Neither calculated nor measured, every value below is a machine-learned model's estimate of what the named method would find. Some random noise has been added.

For the Au(001)/In2O3(110) (bixbyite structure) junction incorporating 6.9e14 atoms/cm² of C (remark: this method failed a lab check: a work of adhesion's change between two substrates), the relaxed separation energy per unit area expected from ML-predicted r2SCAN+rVV10 is 1.1 J/m2.
The ML-predicted r2SCAN+rVV10 value of the relaxed work of adhesion for an interface holding a sheet density of 2.3e14 N atoms per cm² between Cu(001) and valentinite-type Sb2O3(100) (remark: this method failed a lab check: a work of adhesion's change between two substrates) is 0.6 J/m².
The ML-predicted r2SCAN+rVV10 value of the relaxed separation energy per unit area for Os(0001) deposited over 8.5 atoms/nm² of Cr on Ga2O3(100) (β-gallia structure) (remark: this method failed a lab check: a work of adhesion's change between two substrates) is 2.64 J/m².
What does ML-predicted r2SCAN give for the relaxed film-substrate work of separation of Sb(0001) bonded to CuAl2-type W2B(101) with F at a coverage of 2.33 ML in between (remark: not checked against measurements)? 0.09 J/m².
The relaxed separation work that ML-predicted r2SCAN assigns to a layer of Ni(111) on a substrate of rutile-type RuO2(100) with 1/3 ML of Cl sandwiched between them (remark: not checked against measurements) is about 0.11 J/m2.
Checked the ML-predicted r2SCAN+rVV10 relaxed work of separation for a film of TiN(001) on B-ended CuAl2-type Ta2B(001) with an amount of H equivalent to 0.41 ML at the interface (remark: this method has passed no lab check, and failed one on pairs that react) and got 1.72 J/m².
In the case of a layer of Au(111) on a substrate of Mo-ended Mo2B(001) (CuAl2 structure) with O at a coverage of 0.88 ML sandwiched between them (remark: not checked against measurements), the work of separation from ML-predicted r2SCAN is 0.1 J/m².
In this work, the impurity-modified work of separation for the Rh(111)-on-LaScO3(001) (orthorhombic perovskite structure) interface carrying S at a coverage of 0.60 ML (remark: this method failed a lab check: a work of adhesion's change between two substrates) at the ML-predicted r2SCAN+rVV10 level is 0.6 J/m2.
Based on ML-predicted r2SCAN, the work of separation (relaxed, with the impurity staying on whichever surface gives the lower energy) for a layer of Ir(111) on a substrate of Sr-ended orthorhombic perovskite-type SrHfO3(010) with 4.0e14 F atoms per square centimetre sandwiched between them (remark: not checked against measurements) is estimated at 0.6 J/m².
